## Nd5As2O10F (C2/m)
ML-r2SCAN results
remark: without LO-TO splitting
top zone-centre optical mode: 757 cm^-1

## PdIrBa4O8 (P-1)
ML-r2SCAN results
electronic dielectric permittivity ε_el (r2SCAN meta-GGA): 6.22

## CsKPbTiO4 (R3)
ML-r2SCAN results
predicted band gap: 3.92 eV

## stack with a mixed oxide of copper (50%) and zirconium (50%) between amorphous SiO2 and amorphous HfO2
ML-r2SCAN results
remark: a learned potential made the glass; this method failed a lab check; the HfO2 is largely crystalline
V_t shift: -0.351 V

## a-Pb0.39Si0.3As0.31
ML-r²SCAN+rVV10 results
remark: a learned potential made the glass
Young's modulus of elasticity: 35.1 GPa

## a-Ga0.48Te0.18S0.34
ML-HSE06 results
remark: a learned potential made the glass
predicted bandgap without tail states: 2.28 eV

## a-Y0.68Hf0.23Sr0.09O1.57
ML-r²SCAN+rVV10 results
remark: a learned potential made the glass
mass density ρ_m: 6.05 g/cm^3

## Ba7Al2B2Pd9O31 (P4/nmm), Ba diffusion via vacancies, ion charge: 2, path: the easiest
ML-r²SCAN on a learned potential's paths results
activation energy for migration: 2.36 eV

## GaYLa2O6 (Cmc21)
ML-r2SCAN results
enthalpy of formation: -3.37 eV per atom

## PdCo4B4 (P-1)
ML-r2SCAN results
plasma frequency ω_p: 2.27 eV

## IrPbSr2O6 (C2/m), neutral O vacancy (VO), O-rich
ML-r2SCAN results
formation enthalpy: 2.69 eV

## Sc3Si5/F-terminated diamond (110) metal-semiconductor junction
ML-r2SCAN results
γ_int: -4.27 J/m^2

## In3Ag5 (Cmcm), (110)-oriented surface
ML-r2SCAN results
surface energy γ: 0.68 J/m^2

## BiY2O2 (I4/mmm)
ML-r2SCAN results
incompressibility: 76 GPa

## Zr2Rh/Si (111) metal-semiconductor junction, with segregated N
ML-r2SCAN results
γ_int: -1.15 J/m^2

## Ti3Pd5/c-BN (110) metal-semiconductor junction
ML-r²SCAN with HSE06 band edges results
remark: this method failed a lab check
electron injection barrier: 3.09 eV